These calculated values have been blurred a little, so none is exact.

Based on approximate HSE06, the pairing energy (Fermi energy at mid-gap, positive if bound) for substitutional In on the Ga site paired with substitutional C on the N site (In_Ga–C_N) in GaN is estimated at -0.38 eV.
Density functional theory with approximate r2SCAN puts the pairing energy (Mn_Ga⁺¹ + O_N⁺¹ -> (Mn_Ga-O_N)⁺², positive if bound) for substitutional O on the N site paired with substitutional Mn on the Ga site (O_N–Mn_Ga) in GaN at about -0.26 eV.
Estimated pairing energy (Li_Ga⁰ + Sn_Ga⁺¹ -> (Li_Ga-Sn_Ga)⁺¹, positive if bound) for Li on Ga's site next to Sn on Ga's site in wurtzite GaN (P63mc) (approximate r2SCAN): about 0.65 eV.
The approximate HSE06 data give the pairing energy (C_O⁻² + Ta_Hf⁺¹ -> (C_O-Ta_Hf)⁻¹, positive if bound) for substitutional Ta on the Hf site paired with substitutional C on the O site (Ta_Hf–C_O) in ordered Hf0.5Zr0.5O2 (Pc, an ordered alloy) as about 0.95 eV.
For a system consisting of As on Si's site next to Mg on Si's site in 4H-SiC (P63mc), the approximate HSE06 pairing energy (As_Si⁺¹ + Mg_Si⁻¹ -> (As_Si-Mg_Si)⁰, positive if bound) is about 0.21 eV.
In approximate PBE0, the pairing energy (O_N⁺¹ + Ti_Al⁻¹ -> (O_N-Ti_Al)⁰, positive if bound) associated with substitutional Ti on the Al site paired with substitutional O on the N site (Ti_Al–O_N) in AlN is about 1.06 eV.
For S on O's site next to S on O's site in β-Ga2O3 (C2/m), the pairing energy (S_O⁰ + S_O⁺² -> (S_O-S_O)⁺², positive if bound) expected from approximate r2SCAN is 1.37 eV.
Based on approximate r2SCAN, the pairing energy (Si_C⁰ + C_i⁰ -> (Si_C-C_i)⁰, positive if bound) for Si on C's site next to interstitial C in C (Fd-3m) is estimated at about 1.52 eV.
The value we adopt for the approximate r2SCAN pairing energy (N_O⁺⁴ + Nb_Zr⁺¹ -> (N_O-Nb_Zr)⁺⁵, positive if bound) of substitutional Nb on the Zr site paired with substitutional N on the O site (Nb_Zr–N_O) in monoclinic ZrO2 (P21/c) (remark: N_O–Nb_Zr(+5) may not be converged) is about -0.59 eV.
The approximate PBE0 number for the pairing energy (Si_Al⁺¹ + V_Al⁰ -> (Si_Al-V_Al)⁺¹, positive if bound) of the Al vacancy paired with substitutional Si on the Al site (V_Al–Si_Al) in rhombohedral perovskite AlLaO3 (remark: the host may rearrange around Si_Al–v_Al(+1)) is 0.7 eV.
The approximate HSE06 data give the pairing energy (Fermi energy at mid-gap, positive if bound) for substitutional Fe on the Ga site paired with substitutional B on the Ga site (Fe_Ga–B_Ga) in GaN as about 0.1 eV.
